BaCaTaClO4 [Pbcm] by ML-DFT-r2SCAN → v_m 2.68 km s⁻¹
InO₅Sr₂Y [#36] by ML-r²SCAN+U → v_m 3.29 km s⁻¹
NaSr2Si3O8(OH) [P-1] by ML-DFT-r2SCAN → v_m 3.86 km s⁻¹
Ir₆LaRh₄ [#121] by ML-DFT-r2SCAN → v_m 2.95 km s⁻¹
Ag₁₀NiRh₂Sn₅ [#123] by ML-DFT-r2SCAN → v_m 1.85 km s⁻¹
Se₅Sn₅Te [#12] by ML-DFT-r2SCAN → v_m 1.92 km s⁻¹
CsHgPo [Immm] by ML-DFT-r2SCAN → v_m 1.23 km s⁻¹
Ac₂Rh₇ [#166] by ML-DFT-r2SCAN → v_m 2.32 km s⁻¹
Ca₂NiPt₃Si₄ [#115] by ML-DFT-r2SCAN → v_m 2.51 km s⁻¹
PtTi3 [Pmmn] by ML-DFT-r2SCAN → v_m 2.95 km s⁻¹
Ga₂Ta₃ [#127] by ML-DFT-r2SCAN → v_m 3.31 km s⁻¹
PtMn5Ru4 [P4/mmm] by ML-DFT-r2SCAN → v_m 3.42 km s⁻¹